## orthorhombic PbTiO3 (space group Pbam, No. 55), Li_i, in the growth regime where the defect forms most readily
ML-r2SCAN with HSE06 band edges results
remark: further charges may be stable
energy of defect formation with the Fermi level at the gap centre: 0.76 eV

## tetragonal CaIr2Bi2 (space group I4/mmm, No. 139)
ML-r2SCAN+rVV10 results
shear modulus μ: 19.0 GPa

## (0001) trigonal Zr3C2Al2 surface (space group P-3m1, No. 164)
ML-r²SCAN results
E_vac − E_F: 4.24 eV

## orthorhombic Pr3O4Cl (space group Cmcm, No. 63)
ML-r²SCAN results
static dielectric constant κ: 13.8

## (112) tetragonal InTi3V2N3 surface (space group P4/mmm, No. 123)
ML-r²SCAN results
specific surface energy: 1.78 J m-2

## a-SiO2/a-HfO2 (oxide layer: 75% Al + 25% Cs)
ML-r²SCAN results
remark: a learned potential made the glass; this method failed a lab check; the HfO2 is largely crystalline
threshold voltage shift: -0.529 V

## ZnBeAlAsN4 (space group I-4)
ML-r²SCAN results
ion-clamped dielectric constant (r²SCAN): 5.03

## ZrO2 with a Hf3Ca metal gate
ML-r²SCAN results
remark: a learned potential made the glass
work of separation with slabs frozen at the interface geometry: 3.55 J m-2

## triclinic Sc2Ag6Sn2P4Au3 (space group P1, No. 1)
ML-r2SCAN+rVV10 results
shear modulus μ: 26.9 GPa

## rhombohedral Si5S(AsS4)6 (space group R-3, No. 148), V_S^0, at the S-rich extreme
ML-r²SCAN results
energy of formation: 0.69 eV

## hexagonal Mg3Sb2S (space group P-6m2, No. 187)
ML-rev-vdW-DF2 results
predicted band gap: 0.00 eV

## (001) monoclinic BeFe2Pd9 surface (space group Cm, No. 8)
ML-r2SCAN+rVV10 results
E_vac − E_F: 4.85 eV

## cubic Cs2MoO4 (space group Fd-3m, No. 227)
ML-r²SCAN results
static dielectric constant κ: 7.3

## AlGaN2 (000-1)/NbB2 interface
ML-r²SCAN results
interfacial energy per unit area (γ_int): 0.14 J m-2

## trigonal ZnSnVF6 (space group P-31c, No. 163)
ML-r2SCAN+U results
electron effective mass: 0.64 m₀

## triclinic Ca3TiFe2S4O4 (space group P-1, No. 2)
ML-r2SCAN+U results
electron effective mass: 6.1 m₀

## monoclinic Ce3Zr10Si3O32 (space group Cm, No. 8)
ML-r²SCAN results
formation energy per atom: -3.56 eV/atom

## amorphous SiBiOx (Si:Bi = 80:20)
ML-r2SCAN with HSE06's shift results
remark: a learned potential made the glass; this method failed a lab check
predicted Tauc gap: 4.90 eV

## AuSn (0001) [P6_3/mmc]/BaMg2Bi2 (0001) [P-3m1]
ML-r2SCAN+rVV10 results
remark: this method failed a lab check
W_sep: 1.28 J m-2

## Hg in Cu at 650 K
ML-r²SCAN results
ΔG_seg (bulk → GB): -0.52 eV

## In0.3125Ga0.6875P/ZnSe on GaAs(001)
ML-HSE06 + spin-orbit coupling results
remark: this method failed a lab check
valence-band offset (In0.3125Ga0.6875P minus ZnSe): 0.47 eV

## monoclinic Ta3GaGe5 (space group C2, No. 5)
ML-r²SCAN results
ω_p: 3.39 eV

## KC6HO4F2·2H2O (space group P21/c)
ML-r2SCAN+rVV10 results
effective mass (holes): 9.6 m₀

## H-terminated diamond (001)/Ti3AlC2 interface
ML-r2SCAN with HSE06 band edges results
remark: this method failed a lab check
electron barrier height: 4.91 eV

## IrSi (space group Immm), (001) surface
ML-BEEF-vdW, on RPBE's structures results
ΔE_ads of H* (DFT, BEEF-vdW): -0.37 eV

## monoclinic BaI2·2H2O (space group C2/c, No. 15)
ML-r²SCAN results
formation energy per atom: -1.45 eV/atom

## amorphous As68Al20Sc9La3 oxide
an ML model of a learned potential results
mass per unit volume: 3.52 g/cc

## monoclinic C8H8OS2 (space group P2_1/c, No. 14), V_O^0, at the O-rich extreme
ML-r²SCAN results
energy of formation: 2.71 eV

## tetragonal K2LiZn (space group P4/mmm, No. 123)
ML-r²SCAN results
bulk elastic modulus: 9.2 GPa

## Y4MgRh (space group F-43m)
ML-HSE06 results
predicted band gap: 0.00 eV

## orthorhombic K3BSe3 (space group Pnma, No. 62), V_Se
ML-r2SCAN with HSE06 band edges results
remark: further charges may be stable
E(+/0) - E_VBM: 1.51 eV

## C18H11BrP2O (space group P-1)
ML-r2SCAN+rVV10 results
effective mass (holes): 8.7 m₀